Formula & Symmetry & Functional & Result \\
\hline
ZnSr2Se2S & P-6m2, No. 187 & ML-r2SCAN+rVV10 & vibrational free energy (100 K) 20.9 meV/atom \\
AlMoW2B3 & I4/m, No. 87 & ML-r²SCAN & absorption of a small sphere in water (400 to 700 nm) 11.9 μm²/μm³ \\
Pt2TiHfSr & I-4m2, No. 119 & ML-r²SCAN & resistivity times mean free path along worst axis 29.6 ×10⁻¹⁶ Ω m² \\
ordered Ca2Se1.5S1.5 & P-1, No. 2 & ML-r2SCAN+U & gap slope with pressure -20 meV/GPa \\